Output of a DFT surrogate for known or invented materials

When LaCrTeO6 (No. 163) (300 K) is calculated with ML-r2SCAN+U, the lattice heat diffusivity is 3.38 mm²/s.